Surrogate-model predictions

crystal & theory & remark & work per unit area to separate the interface into two free surfaces [J/m²] \\
\hline
V2GaC(0001)/ScSb(100) interface & ML-predicted r²SCAN+rVV10 & - & 2.98 \\
I41md TaP(101) on P-3m1 Nd2O3(0001) & ML-predicted r²SCAN+rVV10 & this method failed a lab check: work of separation & 1.61 \\
Fd-3m TiW(100) [bcc (100)] on Pm-3n Mo3Ge(100) & ML-predicted r²SCAN+rVV10 & - & 4.6 \\
Im-3m Nb(100) on Pm-3n V3Sn(100) & ML-predicted r²SCAN+rVV10 & - & 4.13 \\
ScPt3(111)/ScPd3(111) interface & ML-predicted r²SCAN+rVV10 & - & 4.23 \\
YMg(111)/cubic C(111) interface & ML-predicted r²SCAN+rVV10 & this method failed a lab check: work of separation & 4.42 \\
Pm-3m ScAl3(100) on Fm-3m PmPo(100) & ML-predicted r²SCAN+rVV10 & - & 1.25 \\
NbAs(103)/InTe(111) interface & ML-predicted r²SCAN+rVV10 & - & 1.17 \\
CuS2(100)/ZnIn2Se4(001) interface & ML-predicted r²SCAN+rVV10 & this method failed a lab check: work of separation & 0.57 \\
Fd-3m LiZn(111) on P63/m Nb3Te4(10-10) & ML-predicted r²SCAN+rVV10 & - & 1.22 \\
Zn2SnO4(101) [spinel (111)]/Ba2TiO4(010) interface & ML-predicted r²SCAN+rVV10 & - & 1.75 \\
AlTi4N3(0001)/Yb(111) interface & ML-predicted r²SCAN+rVV10 & - & 2.64 \\